Estimated by a model fitted to DFT

tetragonal NbP (001) on top of tetragonal TiAlN2 (001) [rock salt (100)] was studied in ML-r2SCAN+rVV10, where its work of separation (WoS) equals 3.04 J m-2. tetragonal MnPt (001) on top of rhombohedral RbTmS2 (0001) was studied in ML-r2SCAN+rVV10 (remark: this method failed a lab check: work of separation), where its work of separation (WoS) equals 0.38 J m-2. P42/mnm V8N(110) on P4/mmm CoPt(100) was studied in ML-r2SCAN+rVV10, where its work of separation (WoS) equals 5.24 J m-2. tetragonal In (110) on top of tetragonal Nb4N5 (001) was studied in ML-r2SCAN+rVV10, where its work of separation (WoS) equals 1.04 J m-2. Within ML-r2SCAN+rVV10, Pm-3m LaMg(110) on P6/mmm ScB2(10-11) is found to have a work of separation (WoS) of 2.3 J m-2. Pmmn RuB2(001) on Fm-3m LaSb(100) was studied in ML-r2SCAN+rVV10, where its work of separation (WoS) equals 2.76 J m-2. Within ML-r2SCAN+rVV10, monoclinic NbSe3 (001) on top of tetragonal Ta3B2 (100) is found to have a work of separation (WoS) of 2.89 J m-2. tetragonal Sn (100) on top of orthorhombic Bi2O2S (110) was studied in ML-r2SCAN+rVV10 (remark: this method failed a lab check: work of separation), where its work of separation (WoS) equals 0.48 J m-2. Pm-3m TbMg(100) on P63/mmc Nd(0001) was studied in ML-r2SCAN+rVV10, where its work of separation (WoS) equals 1.81 J m-2. Within ML-r2SCAN+rVV10, C2/m HgCdO2(010) on Pnma SrZnO2(001) is found to have a work of separation (WoS) of 1.46 J m-2. cubic LuPd (110) on top of cubic ZnS (110) was studied in ML-r2SCAN+rVV10 (remark: this method failed a lab check: work of separation), where its work of separation (WoS) equals 1.63 J m-2. monoclinic NbTe2 (20-1) on top of cubic TaN (100) was studied in ML-r2SCAN+rVV10, where its work of separation (WoS) equals 1.39 J m-2. cubic SrMg (111) on top of hexagonal Mn5Ge3 (10-10) was studied in ML-r2SCAN+rVV10, where its work of separation (WoS) equals 1.92 J m-2. Within ML-r2SCAN+rVV10, Pnma SrY2O4(100) on Fm-3m LiI(110) is found to have a work of separation (WoS) of 0.5 J m-2. cubic MgAg (100) on top of cubic Cu (111) was studied in ML-r2SCAN+rVV10, where its work of separation (WoS) equals 2.33 J m-2. Within ML-r2SCAN+rVV10, the rhenium diboride-type ReB2 (11−20)–Zr (0001) interface (remark: this method has passed no lab check, and failed one on pairs that react) is found to have an interfacial cleavage energy of 5.28 J m-2. Pnma PdGe(011) on P63/mmc Ti2GaC(0001) was studied in ML-r2SCAN+rVV10, where its work of separation (WoS) equals 3.65 J m-2. orthorhombic BaPbO3 (110) on top of 4H SiC (0001)B was studied in ML-r2SCAN+rVV10, where its work of separation (WoS) equals 3.46 J m-2. Within ML-r2SCAN+rVV10, rhombohedral B6As (0001) on top of rhombohedral CrBr3 (0001) is found to have a work of separation (WoS) of 0.29 J m-2. hexagonal Pt2Ge (10-10) on top of cubic Au (111) was studied in ML-r2SCAN+rVV10, where its work of separation (WoS) equals 2.55 J m-2. cubic Au (110) on top of cubic GaN (100) was studied in ML-r2SCAN+rVV10 (remark: this method failed a lab check: work of separation), where its work of separation (WoS) equals 2.35 J m-2. Within ML-r2SCAN+rVV10, P63/mmc WS2(0001) on Fm-3m Li2O(111) is found to have a work of separation (WoS) of 0.38 J m-2. Within ML-r2SCAN+rVV10, orthorhombic AgCuS (001) on top of trigonal AgScSe2 (10-10) is found to have a work of separation (WoS) of 1.39 J m-2. Within ML-r2SCAN+rVV10, the MgB-terminated aluminium diboride-type MgB2 (10−14)–CuPd (110) interface (remark: this method has passed no lab check, and failed one on pairs that react) is found to have an interfacial cleavage energy of 3.18 J m-2.